Output of a DFT surrogate for real and hypothetical materials (not first-principles results)

Ag7Ga (Fm-3m)
functional: ML-r2SCAN
reflectivity (650 nm): 87.4 %

Ba3Ti2Cu2GeO10 (#38)
functional: ML-r²SCAN and HSE06
strongest IR peak position: 394 1/cm

Nb5HfPt4 (P4/mmm)
functional: ML-r2SCAN
unscreened plasma energy (minimum over polarisation directions): 3.98 eV

Hf5Mn4Fe intermetallic (#123)
functional: ML-r2SCAN
cohesive energy (E_coh): 5.01 eV/atom

CuAl2PN4 (#121)
functional: ML-r²SCAN+rVV10
estimated min. direct gap (incl. SOC): 2.71 eV

BaK2SnS4 (I222)
functional: ML-r2SCAN
highest longitudinal piezoelectric constant e: 0.29 C/m2

Fm-3m CeO2 (110)/F-43m AgI (110) interface
functional: ML-r²SCAN+rVV10
interfacial dipole: -1.82 eV

potassium thallium gallium telluride KTlGa2Te3 (#65), Ti on the Tl site
functional: ML-HSE06
remark: further charges may be stable
transition level ε(0/−1) measured down from the CBM: 0.01 eV

Ra2ZnB6O12 (#2), (001) surface
functional: ML-r2SCAN
estimated band gap at the surface: 4.67 eV

Cu2CSe3 (#1)
functional: ML-r²SCAN+rVV10
imaginary relative permittivity (2nk) at 633 nm: 5.6

Sc5SeTe4 (#71)
functional: ML-r2SCAN
bare conduction-electron plasma energy Ep: 4.32 eV

TiNbPd intermetallic (#129)
functional: ML-r2SCAN
elastic constant C33: 235 GPa

BaMnO(BO3) (#62)
functional: ML-r²SCAN+U and HSE06
maximum polar LO phonon wavenumber: 1373 1/cm

Nd6Sb7IrRu7O40 (P21/c), at 300 K
functional: ML-r2SCAN
phonon thermal conductivity: 5.5 W/(m K)

Hf5Ta (P-62m)
functional: ML-r2SCAN
reflectivity (650 nm): 55.7 %

LaRuGeSi2 (I4mm)
functional: ML-r2SCAN
ε″ (interband, 1.5 eV): 29.9

barium uranium oxide Ba2U2O7 (#227)
functional: ML-r²SCAN+U
largest local moment: 0.95 μ_B

PdSeS (#11)
functional: ML-r²SCAN+rVV10
elastic constant C11: 60 GPa

Fm-3m Na2O (111)/Fd-3m Si (100) interface
functional: ML-r²SCAN+rVV10
interfacial dipole: -2.63 eV

barium antimonide Ba5Sb4 (#64), at T = 300 K
functional: ML-r²SCAN+rVV10
wavenumber below which vibrational modes carry 50% of the heat current: 28.2 1/cm

ScGa on H-terminated diamond(001)
functional: ML-r²SCAN with HSE06 band edges
remark: this method failed a lab check
p-type Schottky barrier: 0.93 eV

K2CeS3 (C2/m)
functional: ML-r2SCAN
r2SCAN-calculated gap in the absence of spin-orbit effects: 1.46 eV

Mn2ZrGe4O12 (#125), at T = 300 K
functional: ML-r²SCAN+U
lattice thermal conductivity along the c axis: 4.6 W/(m K)

Ca2In4Te7S (#82)
functional: ML-HSE06
refraction index: 2.46